Calculated results with some random noise added

Substitutional Sn on the Hf site as a nearest neighbour of a single Y atom replacing Hf in monoclinic HfO2 was studied in approximate HSE06, where its binding energy associated with Sn_Hf(0) + Y_Hf(0) → Sn_Hf–Y_Hf(0) equals 0.24 eV.
B at a C site beside B on the C site in 4H-SiC in P63mc was studied in approximate HSE06, where its association energy for B_C(-1) + B_C(-1) → B_C–B_C(-2) equals -0.55 eV.
Yttrium substituting for zirconium paired with yttrium in place of one zirconium atom in monoclinic ZrO2 was studied in approximate HSE06, where its binding energy (positive if they attract) (between neutral defects) equals 1.38 eV.